# Predictions of a model fitted to DFT for real and hypothetical materials (not first-principles results)

- V2Mo2W3 (space group Pmmn): ML-r2SCAN meta-GGA least unscreened plasma energy over polarisations 6.07 eV
- H₁₉C₂₇S₃Br₃N₁₆ (space group P2₁/c, #14): ML-r2SCAN+rVV10 universal anisotropy index 3.2
- Tm₃HfZr₉Sc₃ (space group Cmcm, #63): ML-r2SCAN meta-GGA density 7.05 g/cm³
- Ti3Fe4Ni5Ru9 (space group P-6m2): ML-r2SCAN meta-GGA states at Fermi level 0.73 per eV per atom
- hexagonal La(0001)/La₂O₂Se(011̄1) interface: ML-r2SCAN+rVV10 interface dipole 1.17 eV
- Li₂BaSnS₄ (space group I4̄2m, #121): ML-r2SCAN meta-GGA elastic constant (C12) 25 GPa
- K2Pt(CN)6 (space group P-31m): ML-HSE06 hybrid DFT predicted band gap with spin-orbit coupling 7.14 eV
- Ba₂Mg(AsO₄)₂ (space group C2/m, #12): ML-r2SCAN shifted to the HSE06 gap direct absorption at 589 nm 0.0 per μm
- Nb₉Re₃GeN₃ (space group Pnma, #62): ML-r2SCAN meta-GGA vibrational free energy (298 K) 6 meV/atom
- CuAu(001)/rhombohedral MoS₂(0001) interface: ML-r2SCAN+rVV10 shortest distance across 2.28 Å
- K₂Zn(SO₃)₂ (space group R3̄m, #166), temp. 300 K: ML-r2SCAN meta-GGA heat capacity weighted anharmonic linewidth percent of frequency 6.38
- TaW₅B₂ (space group P4̄m2, #115): ML-r2SCAN meta-GGA permittivity at 633 nm (ε1) 3.9